formula  symmetry  case  method  remark  result
ScGa2FeNi2O8  P1  -  ML-r²SCAN+U, with HSE06's ε∞  -  static dielectric constant 12
Pd3GeSe  Pmc21  -  ML-r²SCAN  -  bulk modulus 118 GPa
a-La0.65Si0.35O1.482N0.129  -  -  ML-HSE06  a learned potential made the glass  predicted gap with tail states 4.7 eV
barium tetrafluoroborate (Ba(BF4)2)  P-4n2  -  ML-r²SCAN  -  mean electron effective mass 0.7 electron masses
Tl3W2Cl9  P63/mmc  -  ML-r²SCAN+U+rVV10  -  shear modulus 8 GPa
HfGeO4(001)/Mo(110) interface  -  -  ML-r²SCAN+rVV10 with HSE06 band edges  -  electron barrier 1.9 eV
a-As22Ga22Te56  -  -  ML-r²SCAN with HSE06's shift  a learned potential made the glass; this method failed a lab check  predicted Tauc gap 0.8 eV
Ti71Cr10Ta19 metallic glass  -  -  ML-r²SCAN  a learned potential made the glass  formation energy 0.2 eV/atom
Ca11In3CuPtN3  P4/mmm  -  ML-r²SCAN  -  resistivity at 300 K 40 μΩ cm
Ti14Ga4NiAg3  Pmmn  (001) surface plane  an ML model of the study of adsorption in HSE06 (starting from r²SCAN's structures)  -  adsorption energy of S by HSE06 -3.6 eV
Sr3BeGe2O8  P-3m1  -  ML-r²SCAN  -  hole mass 4 m_e
bismuth(III) telluride (Bi2Te3)  C2/m  (20-1) surface plane, from the bulk band edges  ML-r²SCAN+rVV10  -  ionization potential 5.1 eV
amorphous 64SnO2–36SiO2 (mol%)  -  -  ML-r²SCAN+rVV10  a learned potential made the glass  formation energy -2.1 eV/atom
trivanadium tetrasulfide (V3S4)  C2/m  (001) surface plane  an ML model of the study of adsorption in HSE06 (starting from r²SCAN's structures)  -  adsorption energy of N by HSE06 -0.7 eV
YInNi6SeS2  P-3m1  -  ML-r²SCAN  -  plasma frequency 2.7 eV
RhP15  P-1  (1-11) surface, from the bulk band edges  ML-r²SCAN+rVV10  -  ionization potential 5.4 eV